Values estimated by a neural network for known or invented materials

We ran ML-r2SCAN+rVV10 shifted to the HSE06 gap on C12H30O24Sc2 [P-1] and found that its direct-transition absorption onset at α = 1 × 10⁴ cm⁻¹ is 5.18 eV.
When La2Al7Bi7W3Se7O54 [R3c] is calculated with ML-r2SCAN shifted to the HSE06 gap with spin–orbit coupling, the direct-transition absorption onset at α = 1 × 10⁴ cm⁻¹ is 3.78 eV.
When ordered Sr2CoW0.5Mo0.5O6 [C2/m] is calculated with ML-r2SCAN shifted to the HSE06 gap, the direct-transition absorption onset at α = 1 × 10⁴ cm⁻¹ is 2.79 eV.
We ran ML-r2SCAN+rVV10 shifted to the HSE06 gap on Ag2HfFCl5 [I4mm] and found that its direct-transition absorption onset at α = 1 × 10⁴ cm⁻¹ is 4.62 eV.
We ran ML-r2SCAN+rVV10 shifted to the HSE06 gap on CaMgSn2Se4 [P2/m] and found that its direct-transition absorption onset at α = 1 × 10⁴ cm⁻¹ is 1.35 eV.
When Ni5Nb2O10 [C2] is calculated with ML-r2SCAN shifted to the HSE06 gap, the direct-transition absorption onset at α = 1 × 10⁴ cm⁻¹ is 3.85 eV.
We ran ML-r2SCAN shifted to the HSE06 gap on Y2Ti2O5Se2 [P1] and found that its direct-transition absorption onset at α = 1 × 10⁴ cm⁻¹ is 2.14 eV.
When Fr2NaMoBr6 [Fm-3m] is calculated with ML-r2SCAN+U+rVV10 shifted to the HSE06 gap, the direct-transition absorption onset at α = 1 × 10⁴ cm⁻¹ is 3.79 eV.